Output of a DFT surrogate for materials that may not exist (not simulated directly).

According to ML-r2SCAN meta-GGA, largely disordered Zr3Ca on amorphous Al2O3 (remark: a learned potential made the glass) has an ideal work of separation with unrelaxed surfaces of 4.12 J m-2. At the ML-r2SCAN meta-GGA level, YV6Sn2Ge4 (P6/mmm, no. 191) shows a heat of formation of -0.39 eV atom⁻¹. According to ML-r2SCAN+rVV10, the Ge(111) (Fd-3m)/BaSi2O5(100) (Pnma) interface (remark: this method failed a lab check) has an interfacial work of separation of 0.26 J m-2. According to ML-r2SCAN+rVV10, glassy C42La51O4H3 (ρ = 2.655 g/cm³) (remark: a learned potential made the glass) has an E_form of -0.23 eV atom⁻¹. According to ML-r2SCAN meta-GGA, Ti2Ni2Au (P4/mbm, no. 127) has a heat of formation of -0.46 eV atom⁻¹. At the ML-r2SCAN meta-GGA level, Ni2NbSr (I4/mmm, no. 139) shows a predicted energy gap of 0.00 eV. According to ML-r2SCAN+rVV10, I41/amd CaCrO4(101) on Pm-3m SrTiO3(100), fit 2 (remark: this method failed a lab check) has an interfacial work of separation of 0.98 J m-2. According to ML-r2SCAN+rVV10, glassy 57.5HfO2–14.9Al2O3–27.6ZrO2 (mol%) (remark: a learned potential made the glass) has a Young's modulus of elasticity of 149 GPa. According to ML-r2SCAN meta-GGA, Sm3Rh3Al (Cmcm, no. 63) has an incompressibility of 102 GPa. According to an ML model of a dielectric-dependent hybrid+SOC, the NaNbO3–LaGa0.5Y0.5O3 heterointerface grown on Ba0.5Pb0.5Sn0.5Ti0.5O3(001) (remark: this method failed a lab check) has a hole barrier from NaNbO3 into LaGa0.5Y0.5O3 of 0.27 eV. According to ML-HSE06+SOC, In0.8125Ga0.1875As/In0.9375Al0.0625As0.25P0.75 on InP(001) (remark: this method failed a lab check) has a hole barrier from In0.8125Ga0.1875As into In0.9375Al0.0625As0.25P0.75 of 0.41 eV. At the ML-r2SCAN meta-GGA level, a (10-1)-oriented surface of Zr2TaAl2 (C2/c, no. 15) shows a r²SCAN ΔE_ads(O) of -2.98 eV.